Estimates only: a machine-learned model predicted what each named method would give, and no value below is a calculation or measurement. Some random noise has been added.

Applied to the (Oᵢ + Zn_Ti) complex in antiferrodistortive TiSrO₃, ML-estimated HSE06 gives the binding energy (positive if they attract) (between neutral defects) as -0.03 eV.
This section concerns the manganese-tellurium pair (Mn_i–Te_O) in ceria (CeO2) (Fm-3m, No. 225), whose binding energy of the complex (energy cost of separating the pair) for neutral defects in ML-estimated HSE06 is 0.2 eV.
For the (Znᵢ–Ge_Cd) defect complex in CdTe, the pairing energy for neutral defects (energy released on pairing) expected from ML-estimated HSE06 is 0.8 eV.
For reference, the ML-estimated HSE06 binding energy of the complex (positive if bound) for neutral pair from neutral constituents for interstitial Cu next to interstitial S in monoclinic ZrO2 (P21/c) is about 3.0 eV.
Question: For a nearest-neighbor Cr_i–Na_B pair in cubic boron monoarsenide (F-43m, cubic), what is the pair binding energy (neutral defects, isolated defects minus complex) in ML-estimated HSE06? Answer: 3.0 eV.
